Values estimated by a neural network for known or invented materials (not calculations)

Formula  Space group  Case  Theory  Remark  E(+1/0) - E<sub>VBM</sub> [eV]
monoclinic AlTaO<sub>4</sub>  C2/m  W<sub>Ta</sub>  ML-DD-RSH-CAM  further charges may be stable  4.65
rhombohedral Ba(ClO<sub>4</sub>)<sub>2</sub>  R-3  O<sub>i</sub>  ML-hybrid DFT (HSE06)  further charges may be stable  1.71
cubic SrF<sub>2</sub>  Fm-3m  S<sub>F</sub>  ML-hybrid DFT (HSE06)  further charges may be stable  3.71
TeSe  P1  I on Se's site  ML-hybrid DFT (HSE06)  further charges may be stable  0.88
orthorhombic K<sub>2</sub>CdO<sub>2</sub>  Pbcn  N<sub>O</sub>  ML-hybrid DFT (HSE06)  further charges may be stable  0.75
SnZrO4  P3112  interstitial Sn  ML-r2SCAN with HSE06 band edges  further charges may be stable  3.93
triclinic C<sub>7</sub>H<sub>5</sub>CuN<sub>5</sub>O<sub>3</sub>  P-1  N<sub>H</sub>  ML-r2SCAN with HSE06 band edges  further charges may be stable  0.65
monoclinic AsSe<sub>2</sub>  C2  Br<sub>Se</sub>  ML-DD-RSH-CAM  further charges may be stable  1.24
BiVO4  I41/a  N on O's site  ML-r2SCAN with HSE06 band edges  further charges may be stable  1.00
trigonal Li<sub>4</sub>P<sub>2</sub>S<sub>6</sub>  P-3m1  N<sub>S</sub>  ML-hybrid DFT (HSE06)  further charges may be stable  0.39
alpha-LiAlSi<sub>2</sub>O<sub>6</sub>  -  Ti<sub>Al</sub>  ML-r2SCAN with HSE06 band edges  further charges may be stable  4.00
Nb2NiRuSn2  I-42d  interstitial H  ML-r2SCAN with HSE06 band edges  further charges may be stable  0.56
monoclinic Pb<sub>3</sub>GeO<sub>5</sub>  P2<sub>1</sub>  Li<sub>Pb</sub>  ML-hybrid DFT (HSE06)  further charges may be stable  0.31
HgZnS2  P-4m2  Hg-site Sc  ML-r2SCAN with HSE06 band edges  further charges may be stable  1.54
C7H9N3O  R-3m  C on H's site  ML-r2SCAN with HSE06 band edges  further charges may be stable  1.58
monoclinic ZnSeO<sub>4</sub>  P2/c  Sc<sub>O</sub>  ML-hybrid DFT (HSE06)  further charges may be stable  2.33